Compound, Space group, Case, Functional, Result
orthorhombic CY3Al2, Pmma, -, ML-r2SCAN meta-GGA, Poisson ratio 0.220
monoclinic MoPbO3(010) surface, P2_1/c, from the bulk band edges, ML-HSE06 hybrid DFT, electron affinity 3.26 eV
monoclinic WPt2Ag3Ni3Y3, C2/m, -, ML-r2SCAN meta-GGA, resistivity times mean free path along worst axis 28.3 ×10⁻¹⁶ Ω m²
triclinic SnTiMgS4, P-1, -, ML-r2SCAN+rVV10, isochoric specific heat at 298 K 0.489 J/(g K)
cubic GaAuHo, F-43m, -, ML-r2SCAN meta-GGA, transverse sound speed 1.61 km/s
orthorhombic In4Au2Ba, Cmmm, -, ML-r2SCAN meta-GGA, interband ε2 (2 eV) 19.4
monoclinic TeS2, P2_1/c, -, ML-r2SCAN+rVV10, distance to the next valence band 0.053 eV
tetragonal ThCaCs2AsCl5, P4/nmm, -, ML-r2SCAN meta-GGA, hole Frohlich coupling 4.4